{"compound": "BiSc3Ti5O16", "space_group": "P-1, no. 2", "method": "ML-r²SCAN", "shear modulus μ [GPa]": 74}
{"compound": "ScPdAs", "space_group": "Pnma, no. 62", "method": "ML-r²SCAN", "shear modulus μ [GPa]": 59}
{"compound": "BaEu2Al3Au18", "space_group": "Amm2, no. 38", "method": "ML-r²SCAN", "shear modulus μ [GPa]": 22.5}
{"compound": "NaVO3", "space_group": "R3c, no. 161", "method": "ML-r²SCAN+rVV10", "shear modulus μ [GPa]": 36.3}